ML-DFT-r2SCAN predicts that NdZn3 [P6_3/mmc] has an interband contribution to ε2 at 3 eV of 13.0.

ML-DFT-r2SCAN gives YRhSi3 [I4mm] an interband contribution to ε2 at 3 eV of 17.1.

ML-DFT-r2SCAN gives TiPt3 [Fm-3m] an interband contribution to ε2 at 3 eV of 29.3.

ML-DFT-r2SCAN predicts that Ir4AlSi [Pnnm] has an interband contribution to ε2 at 3 eV of 18.3.

ML-DFT-r2SCAN predicts that Ba2Pd6AuGe [C2/m] has an interband contribution to ε2 at 3 eV of 10.9.

ML-DFT-r2SCAN predicts that Dy2Zr2N3 [C2/m] has an interband contribution to ε2 at 3 eV of 7.9.

ML-DFT-r2SCAN gives Sc2Ge3 [Fdd2] an interband contribution to ε2 at 3 eV of 18.1.

ML-DFT-r2SCAN gives TiNiPd2 [I4/mmm] an interband contribution to ε2 at 3 eV of 25.6.

ML-DFT-r2SCAN predicts that AlMnIr2 [Fm-3m] has an interband contribution to ε2 at 3 eV of 17.4.

ML-DFT-r2SCAN gives TaIr4Ge [Cm] an interband contribution to ε2 at 3 eV of 26.9.

ML-DFT-r2SCAN gives Zr2Ti8Nb2CoSn [P21/c] an interband contribution to ε2 at 3 eV of 17.4.

ML-r2SCAN+rVV10 gives LaY3Bi4 [Cmmm] an interband contribution to ε2 at 3 eV of 13.1.